Values estimated by a neural network for possibly hypothetical materials (not calculations):

We ran ML-r²SCAN+U+rVV10 on K2Mn3F8 (Cmmm) and found that its hole mass is 13 m_e.
When InBeThN3 (P21/m) is calculated with ML-r2SCAN, the hole mass is 1.1 m_e.
We ran ML-r²SCAN+U on K3MoO5 (I-4) and found that its hole mass is 21 m_e.
We ran ML-r²SCAN+rVV10 on C17H16FN2O2P (P-1) and found that its hole mass is 12 m_e.